Learned estimates of DFT results for possibly hypothetical materials.

Formula & Space group & System & Theory & Remark & Result \\
\hline
Pa$_3$Rh$_3$Sb$_4$ & I$\bar{4}$3d, no. 220 & Ga-for-Sb substitution, under the most favorable growth conditions for the defect & ML-r²SCAN with HSE06 band edges & further charges may be stable & defect formation energy with E$_F$ halfway between the VBM and CBM 0.58 eV \\
Bi12GeO20 & I23 & interstitial H & an ML model of the study of a defect (r²SCAN, against HSE06's band edges) & further charges may be stable & ΔH$_f$ of the defect at E$_F$ = E$_{VBM}$ + E$_g$/2 in its most favorable growth limit 0.27 eV \\
MgO & P6$_3$mc, no. 186 & H interstitial, under the most favorable growth conditions for the defect & ML-r²SCAN with HSE06 band edges & further charges may be stable & defect formation energy with E$_F$ halfway between the VBM and CBM 1.53 eV \\
Li$_3$GaF$_6$ & Pna2$_1$, no. 33 & Zn-for-Li substitution, under the most favorable growth conditions for the defect & ML-r²SCAN with HSE06 band edges & further charges may be stable & defect formation energy with E$_F$ halfway between the VBM and CBM -0.34 eV \\
BeGeAs2 & I-42d & interstitial C & an ML model of the study of a defect (r²SCAN, against HSE06's band edges) & further charges may be stable & ΔH$_f$ of the defect at E$_F$ = E$_{VBM}$ + E$_g$/2 in its most favorable growth limit 4.31 eV \\
Bi2Se3 & R-3m & interstitial Bi, in the growth that favours it most & ML-r²SCAN+rVV10 with HSE06 band edges & further charges may be stable & defect formation energy with E$_F$ halfway between the VBM and CBM 0.45 eV \\
Zn$_3$C$_2$O$_7$ & Cmc2$_1$, no. 36 & Zn-on-C antisite, under the most favorable growth conditions for the defect & ML-r²SCAN with HSE06 band edges & further charges may be stable & defect formation energy with E$_F$ halfway between the VBM and CBM 2.79 eV \\
Sc$_2$GeSe$_4$ & Fd$\bar{3}$m, no. 227 & Zr-for-Sc substitution, under the most favorable growth conditions for the defect & ML-r²SCAN+rVV10 with HSE06 band edges & further charges may be stable & defect formation energy with E$_F$ halfway between the VBM and CBM 0.57 eV \\